# Approximate values from a learned model for real and hypothetical materials (not simulated directly)

Calculations on a film of largely disordered LaZr on a-Al2O3, interfacial oxygen 7 nm⁻² with ML-r²SCAN (remark: a learned potential made the glass) yield an unrelaxed work of adhesion of 2.85 J m-2.
With ML-r²SCAN, we obtain for Ir2P on a β-Ga2O3(100) substrate a specific interfacial energy of 1.49 J m-2.
With ML-r2SCAN+rVV10, we obtain for glassy Al2O3-Ta2O5-La2O3 (35 mol% Ta2O5 and 22 mol% La2O3, balance Al2O3) (remark: a learned potential made the glass) a ΔE_f of -3.29 eV per atom.
Calculations on glassy Ge21Sb26Se49Si4 with ML-r2SCAN+D3 (remark: a learned potential made the glass) yield an estimated band gap E_g excluding band-tail states of 1.34 eV.
Calculations on Mg5Ga2 on ZnO(10-10) with ML-r2SCAN with HSE06 band edges (remark: this method failed a lab check) yield a Schottky barrier Φ_n of -0.22 eV.
Calculations on Zn4MoN4 [Pmn21] with ML-HSE yield an estimated energy gap of 0.71 eV.
With ML-r²SCAN, we obtain for the (010) surface of Cd4MgS5 [Cmc21] an ionization potential of 6.43 eV.
With ML-r²SCAN, we obtain for Mg3Ca on amorphous Al2O3 with 4.5 O/nm² between them (remark: a learned potential made the glass) an unrelaxed work of adhesion of 2.48 J m-2.